amorphous La70Hf30 oxynitride with 15% N / ML-r2SCAN+rVV10 (remark: a learned potential made the glass) / formation energy -3.38 eV/atom
Ta5N2 (C2/c), (111) facet / ML-r2SCAN+rVV10 / surface formation energy 3.04 J m⁻²
SrPtCoO4 (Pnma) / ML-r2SCAN / bulk elastic modulus 139 GPa
face-centered cubic Pt(100) deposited on tetragonal CuGaS2(101) / ML-r2SCAN+rVV10 (remark: this method failed a lab check) / work per unit area to separate the interface into two free surfaces 2.13 J m⁻²
SiGe(001)–NiSb2 interface / ML-r2SCAN with HSE06 band edges (remark: this method failed a lab check) / n-type Schottky barrier height 0.79 eV
Zn7Ga2Sn2GeTe8 (P-4m2), (001) surface / ML-r2SCAN+rVV10 / surface formation energy 0.58 J m⁻²
CoAl(110) on Ta2C(01−12) / ML-r2SCAN+rVV10 (remark: this method failed a lab check) / reversible work per unit area to separate the interface into two free surfaces 3.54 J m⁻²
NdRh2Al5 (Immm) / ML-r2SCAN / bulk elastic modulus 102 GPa
Sc12TaAl3 (Pmc2_1), (010) facet / ML-BEEF-vdW, on RPBE's structures / E_ads(O) from BEEF-vdW -3.72 eV
tetragonal NbO2(101) deposited on orthorhombic Nb2C(201) / ML-r2SCAN+rVV10 (remark: this method failed a lab check) / work per unit area to separate the interface into two free surfaces 2.85 J m⁻²
Rh4Sn3P (Pm) / ML-r2SCAN / E_f -0.57 eV/atom
Ba7Ca2Te2Ir2O17 (P3m1) / ML-HSE06 / ε_inf 4.21
MoIr (Pmma), (001) facet / ML-BEEF-vdW, on RPBE's structures / E_ads(O) from BEEF-vdW -0.70 eV
Al2Sn(BO3)2F2 (I4_1/amd), Ga atom occupying a Sn lattice site / ML-HSE06 (remark: further charges may be stable) / (-/0) charge transition level above the VBM 2.63 eV
Co6PdPt (Fm-3m) / ML-r2SCAN / shear modulus μ 88 GPa
glassy lanthanum zirconium hafnium magnesium oxynitride (La0.31Zr0.28Hf0.21Mg0.2O0.823N0.548) / ML-r2SCAN+rVV10 (remark: a learned potential made the glass) / mass density (ρ) 6.31 g/cm³